Machine-learning estimates, not calculations

[ML-estimated r²SCAN+rVV10] A15 Cr₃Si(110)/skutterudite IrSb₃(110) stack (remark: this method failed a lab check: work of separation): work of separation = 4.1 J/m²
[ML-estimated r²SCAN+rVV10] tetragonal Cr₅B₃(001)/rosiaite-type PbSb₂O₆(101̄2) stack (remark: this method failed a lab check: work of separation): work of separation = 3.78 J/m²
[ML-estimated r²SCAN+rVV10] rock salt-type HfC(110) with a CuPd(110) overlayer (remark: this method has passed no lab check, and failed one on pairs that react): work of separation = 4.24 J/m²
[ML-estimated r²SCAN+rVV10] A15 W(100)/hexagonal ScB₂(112̄0) stack: work of separation = 4.78 J/m²
[ML-estimated r²SCAN+rVV10] cubic NaF(100)/tetragonal CdZnTe₂(100) [zincblende (110)] stack: work of separation = 0.2 J/m²
[ML-estimated r²SCAN+rVV10] Ibam SiSe2(010) on F-43m CuI(110): work of separation = 0.16 J/m²
[ML-estimated r²SCAN+rVV10] cubic LuS(100)/stannite-type Cu₂CdSnTe₄(101) stack (remark: this method failed a lab check: work of separation): work of separation = 1.49 J/m²
[ML-estimated r²SCAN+rVV10] cubic Na₂Se(110)/orthorhombic Ag₂SiO₃(001) stack: work of separation = 1.35 J/m²
[ML-estimated r²SCAN+rVV10] CsCl-type TiRe(110)/rhombohedral LaAlO₃(101̄4) stack (remark: this method failed a lab check: work of separation): work of separation = 2.04 J/m²
[ML-estimated r²SCAN+rVV10] Sn(100) on TiSi2(111) (C54 structure) (remark: this method has passed no lab check, and failed one on pairs that react): work of separation = 1.11 J/m²
[ML-estimated r²SCAN+rVV10] rhombohedral CdCN₂(011̄2)/cubic NaBr(110) stack: work of separation = 0.4 J/m²
[ML-estimated r²SCAN+rVV10] tetragonal CuAu(001)/pyrite-type PdAs₂(111) stack: work of separation = 2.66 J/m²
[ML-estimated r²SCAN+rVV10] monoclinic Ni₃Sn₄(001)/tetragonal TaRu(110) stack: work of separation = 3.33 J/m²
[ML-estimated r²SCAN+rVV10] BN(110) (zinc blende type) with a Ba(110) overlayer (remark: this method failed its lab check): work of separation = 1.34 J/m²
[ML-estimated r²SCAN+rVV10] cubic ZrRu(110)/cubic ScS(100) stack: work of separation = 2 J/m²
[ML-estimated r²SCAN+rVV10] trigonal IrGe₄(0001)/delafossite PtCoO₂(011̄2) stack: work of separation = 1.85 J/m²
[ML-estimated r²SCAN+rVV10] monoclinic MoO₂(100)/Cu3Au-type VIr₃(111) stack: work of separation = 2.77 J/m²
[ML-estimated r²SCAN+rVV10] orthorhombic CrB(010)/hexagonal SrAg₅(0001) stack: work of separation = 2.61 J/m²
[ML-estimated r²SCAN+rVV10] orthorhombic Cu₃Sn(100)/3C-Ag(110) stack: work of separation = 1.99 J/m²
[ML-estimated r²SCAN+rVV10] Im-3m V(100) on I-42d AgGaSe2(101) (remark: this method failed a lab check: work of separation): work of separation = 2.75 J/m²
[ML-estimated r²SCAN+rVV10] orthorhombic PdSi(011)/cubic AgBr(111) stack (remark: this method failed a lab check: work of separation): work of separation = 0.96 J/m²
[ML-estimated r²SCAN+rVV10] P42/mnm Ti2N(110) on R-3m Pt3Te4(0001): work of separation = 2.63 J/m²
[ML-estimated r²SCAN+rVV10] rhombohedral SrSn₂As₂(0001)/tetragonal Y₂BiO₂(101) stack: work of separation = 0.62 J/m²
[ML-estimated r²SCAN+rVV10] antifluorite Rh₂P(100)/tetragonal MnAl(001) stack: work of separation = 5.64 J/m²
[ML-estimated r²SCAN+rVV10] tetragonal Pt₂Si(100)/tetragonal MgH₂(110) stack (remark: this method failed a lab check: work of separation): work of separation = 1.39 J/m²
[ML-estimated r²SCAN+rVV10] α-GaGeTe(0001)/tetragonal RbAlF₄(001) stack: work of separation = 0.12 J/m²
[ML-estimated r²SCAN+rVV10] hexagonal Hf₂S(0001)/B2 YbIn(110) stack: work of separation = 2.71 J/m²
[ML-estimated r²SCAN+rVV10] tetragonal Sr₂ZnN₂(001)/cubic ZnSe(110) stack: work of separation = 0.85 J/m²
[ML-estimated r²SCAN+rVV10] P63/mmc Ta2GaC(0001) on I4/mcm Zr2Si(211): work of separation = 4.43 J/m²
[ML-estimated r²SCAN+rVV10] cubic LaSe(100)/orthorhombic CaBr₂(010) stack (remark: this method failed a lab check: work of separation): work of separation = 0.54 J/m²
[ML-estimated r²SCAN+rVV10] cubic TiRu(100)/t-HfO₂(001) stack (remark: this method failed a lab check: work of separation): work of separation = 2.42 J/m²
[ML-estimated r²SCAN+rVV10] Pnma Ca2SiO4(100) on Pnma BaBr2(100): work of separation = 0.63 J/m²